# A fitted model's guesses for known or invented materials

ML-r2SCAN+rVV10 with HSE06 band edges run on tetragonal SrAu₂O₄(110) deposited on double perovskite Ca₃WO₆(101̄) finished: valence band discontinuity ΔE_v (positive if higher in SrAu₂O₄) = 0.80 eV
ML-r2SCAN and r2SCAN+rVV10 run on As₈Ca₁₆S₃Te [I4̄2d] finished: clamped-ion dielectric permittivity ε(∞) = 7.00